Estimates, from a fitted model

# ML-estimated band gap [eV]
CsPbBr1.1Cl1.9 2.71
rubidium sodium vanadium bromide Rb$_2$NaVBr$_6$ 2.15
MgIn2Te4 1.56
Tl$_3$SbO$_4$ 2.50
Ag2TeSe3 1.21
I$_3$LiMnO$_9$ 3.33
As$_{0.24}$P$_{0.76}$ 0.27
orthorhombic lanthanum tungsten molybdenum oxide La$_2$W$_{0.37}$Mo$_{0.63}$O$_6$ (space group Pmn2$_1$) 3.48
hexagonal Nd$_6$NiSn$_2$S$_{14}$ (space group P6$_3$) 1.67
Sr0.9Ba0.1V2P2O9 1.86
orthorhombic K$_3$Mo$_{0.94}$Cr$_{0.06}$O$_4$F (space group Pnma) 4.35
LaSb0.18P0.82 0.36
potassium strontium bromide KSrBr$_3$ 6.21
NbWO4 0.85
SbSO 2.22
La$_{2.5}$Gd$_{2.5}$Cu$_{6.33}$S$_7$O$_4$ 2.05